Estimates for ideal, clean interfaces

- orthorhombic BaMgF4(010) on top of tetragonal La2O2Te(103): ML-estimated r2SCAN+rVV10 ideal work of separation (W_sep) 0.63 J/m^2
- I4/mmm MoSi2(101) on Fm-3m NaF(100): ML-estimated r2SCAN+rVV10 (remark: this method failed a lab check: work of separation) ideal work of separation (W_sep) 0.48 J/m^2
- I-42d CuAlTe2(110) on Pm-3m BaSnO3(100): ML-estimated r2SCAN+rVV10 ideal work of separation (W_sep) 1.43 J/m^2
- marcasite-type CuSe2(001) on top of MAX-phase Ti2GaN(0001): ML-estimated r2SCAN+rVV10 ideal work of separation (W_sep) 4.22 J/m^2